Task: estimate the ML-DFT-r2SCAN result for BiN3 (bismuth nitride) (space group #150) (remark: without LO-TO splitting).
Answer: highest phonon wavenumber at q = 0 (without LO–TO splitting) 2033 cm⁻¹

Task: estimate the ML-DFT-r2SCAN result for ordered Rb2Ge0.5Si0.5O3 (space group #82) (remark: without LO-TO splitting).
Answer: highest phonon wavenumber at q = 0 (without LO–TO splitting) 927 cm⁻¹

Q: What does ML-DFT-r2SCAN give for Fr2ZnGe2O6 (space group C2221) (remark: without LO-TO splitting)?
A: The highest phonon wavenumber at q = 0 (without LO–TO splitting) is 830 cm⁻¹.

Q: What does ML-DFT-HSE06 give for BiGeNbO6 (space group #1) (remark: without LO-TO splitting)?
A: The highest phonon wavenumber at q = 0 (without LO–TO splitting) is 876 cm⁻¹.

Q: What does ML-r2SCAN+U give for La2CoGeO6 (space group #148) (remark: without LO-TO splitting)?
A: The highest phonon wavenumber at q = 0 (without LO–TO splitting) is 705 cm⁻¹.

Q: What does ML-r2SCAN+rVV10 give for BaCaGaTe2S (space group #2) (remark: without LO-TO splitting)?
A: The highest phonon wavenumber at q = 0 (without LO–TO splitting) is 328 cm⁻¹.

Task: estimate the ML-DFT-r2SCAN result for Ba3MoN4 (space group C2/c) (remark: without LO-TO splitting).
Answer: highest phonon wavenumber at q = 0 (without LO–TO splitting) 887 cm⁻¹

Q: What does ML-r2SCAN+U give for Tb2FePbO7 (terbium iron lead oxide) (space group #74) (remark: without LO-TO splitting)?
A: The highest phonon wavenumber at q = 0 (without LO–TO splitting) is 668 cm⁻¹.

Task: estimate the ML-DFT-r2SCAN result for Mn3InN (manganese indium nitride) (space group #221) (remark: without LO-TO splitting).
Answer: highest phonon wavenumber at q = 0 (without LO–TO splitting) 522 cm⁻¹

Task: estimate the ML-r2SCAN+U result for Li2MnFe4F14 (lithium manganese iron fluoride) (space group #157) (remark: without LO-TO splitting).
Answer: highest phonon wavenumber at q = 0 (without LO–TO splitting) 589 cm⁻¹

Task: estimate the ML-DFT-r2SCAN result for O2MnAl (space group #225) (remark: without LO-TO splitting).
Answer: highest phonon wavenumber at q = 0 (without LO–TO splitting) 602 cm⁻¹

Q: What does ML-r2SCAN0 give for Dy2Zr2O7 pyrochlore (remark: without LO-TO splitting)?
A: The highest phonon wavenumber at q = 0 (without LO–TO splitting) is 809 cm⁻¹.